Properties predicted by machine learning for real and hypothetical materials (not calculations).

Formula  Method  Remark  Formation energy E_f [eV per atom]
amorphous Al64Se25Sr11 oxide  ML-r2SCAN  a learned potential made the glass  -2.8
amorphous Ga10S90  ML-r2SCAN+D3  a learned potential made the glass  -0.1
amorphous Ge₀.₄₃Si₀.₀₅Se₀.₅₂  ML-r2SCAN+D3  a learned potential made the glass  -0.2
amorphous Si₀.₄₃Sc₀.₃Al₀.₂₇O₁.₇₁₅  ML-r2SCAN  a learned potential made the glass  -3.2